compound; space group; case; method; result
NiTiS3; P63mc; -; ML-r²SCAN+rVV10; formation energy -1.03 eV/atom
BaVS3Cl; Pnma; temp. 300 K; ML-r2SCAN meta-GGA; isotopically pure lattice thermal conductivity 1.17 W/(m K)